crystal; method; areal energy density of the interface [J/m2]
ZrGa2 on AlSb(110); ML-r2SCAN meta-GGA; 0.97
Ni4B3 on Si(001), with segregated Cl; ML-r2SCAN meta-GGA; 0.76
Cd2SeTe(110)/ScNi interface; ML-r2SCAN meta-GGA; -0.54
AlGaN2(0001)/ErAu interface; ML-r2SCAN meta-GGA; 0.46
AlGaSb2(001)/Hf5Ge3 interface; ML-r2SCAN meta-GGA; 0.66
BP(001)/Ni3Si interface; ML-r2SCAN meta-GGA; 1.33
Si(001)/Hf5Ga3 interface, with Ba segregated at the interface; ML-r2SCAN meta-GGA; 0.39
Si(001)/NbCr2 interface; ML-r2SCAN meta-GGA; 0.51
CdZnTe2(001)/YIn interface; ML-r2SCAN meta-GGA; -0.81
Nb6C5 on 3C-SiC(001); ML-r2SCAN meta-GGA; 2.35
GaN(0001)/TaSn2 interface; ML-r2SCAN meta-GGA; 1.31
Pd2B on In2AsP(001); ML-r2SCAN meta-GGA; 0.46
α-Ga2O3(0001)/IrSi interface; ML-r2SCAN meta-GGA; 0.73
Cd2SeTe(001)/YZn12 interface; ML-r2SCAN meta-GGA; 0.30
AlGaAs2(001)/NiAl interface; ML-r2SCAN meta-GGA; 1.35
AlGaSb2(110)/Zr3In interface; ML-r2SCAN meta-GGA; 0.11